Estimates from a network trained on simulations (not simulated directly)

| formula | symmetry | case | functional | remark | result |
|---|---|---|---|---|---|
| intermetallic Sc2Ni2Sn | #127 | (110) face | ML-r²SCAN+rVV10 | - | specific surface energy 1.75 J/m² |
| thallium yttrium magnesium chloride (TlYMgCl6) | #149 | (2-1-12) face | ML-r²SCAN+U+rVV10 | - | specific surface energy 0.26 J/m² |
| CaV4Ge2Ir2C3 | #15 | - | ML-r²SCAN | - | bulk resistivity at room temperature 75 μΩ cm |
| amorphous Ta40Ti32Nb22Zr6 oxide | - | - | ML-r²SCAN | a learned potential made the glass | zero-frequency dielectric constant 23.1 |
| barium lanthanum niobium oxide (BaLaNbO5) | #33 | - | ML-HSE | - | predicted band-gap energy 4.75 eV |
| Sc10Si4BiN | #166 | neutral point defect V_Sc, Sc-rich conditions | ML-r²SCAN | - | defect formation enthalpy ΔHf 0.84 eV |
| Mg40Ta6Nb9Ga6Ag4 | #139 | - | ML-r²SCAN | - | ωp 2.43 eV |
| intermetallic Nb4Ni5Al | #123 | (103) face | ML-r²SCAN | - | specific surface energy 2.30 J/m² |
| amorphous Si85Nb15 oxynitride with 62% N | - | - | ML-r²SCAN+rVV10 | a learned potential made the glass | modulus of elasticity 170 GPa |
| Ag3Sb on Ge(111) | - | - | ML-r²SCAN with HSE06 band edges | this method failed a lab check | Schottky barrier height for electrons 0.64 eV |
| CsRb3Ag4Pt4F24 | #156 | - | ML-r²SCAN | - | static εr 6.18 |
| Pm-3m Fe4N(110) on P31c Si3N4(10-10) | - | - | ML-r²SCAN+rVV10 with HSE06 band edges | this method failed a lab check | Schottky barrier height for electrons 4.07 eV |
| Ti6Si2C | #189 | - | ML-r²SCAN | - | shear modulus 112 GPa |
| hexagonal MnAs(10-11) on an orthorhombic YSi(010) substrate | - | - | ML-r²SCAN+rVV10 | this method failed a lab check | ideal work of separation 2.01 J/m² |
| NaZnPO4 | #14 | point defect Mg_Na | ML-r²SCAN with HSE06 band edges | further charges may be stable | (+1/0) thermodynamic transition level above the valence band edge 5.12 eV |
| BeHgSi2N4 | #82 | - | ML-r²SCAN | - | high-frequency dielectric constant ε∞ (r2SCAN) 5.58 |
| aluminum tin selenide (Al4SnSe7) | #31 | 300 K | ML-r²SCAN | - | lattice thermal conductivity κl in the absence of isotopic disorder 1.91 W/(m K) |
| amorphous Al69Ga25Ta6 oxide | - | - | ML-r²SCAN | a learned potential made the glass | predicted Eg including tail states 3.86 eV |
| kesterite-type Cu2ZnSnS4(001)/zircon TbVO4(110) interface | - | - | ML-r²SCAN+rVV10 with HSE06 band edges | 4f levels left out | valence-band edge of Cu2ZnSnS4 above that of TbVO4 3.40 eV |
| zirconium platinum carbide (Zr4Pt2C) | #227 | (311) face | ML-r²SCAN | - | electron work function 3.48 eV |
| NaLi2AgGe2S6 | #11 | - | ML-r²SCAN+rVV10 | - | shear modulus 14.0 GPa |
| amorphous Sn60Ga23Nb17 oxide | - | - | ML-r²SCAN+rVV10 | a learned potential made the glass | modulus of elasticity 121 GPa |
| KxAg1−xNbO3 (x = 0.5)/YScO3 heterojunction grown on LaScO3(001) | - | - | an ML model of a dielectric-dependent hybrid with spin–orbit coupling | this method failed a lab check | conduction-band edge of YScO3 above that of K0.5Ag0.5NbO3 3.30 eV |
| ZrTiSi3OsPt3 | #160 | (10-14) face | ML-r²SCAN | - | electron work function 4.43 eV |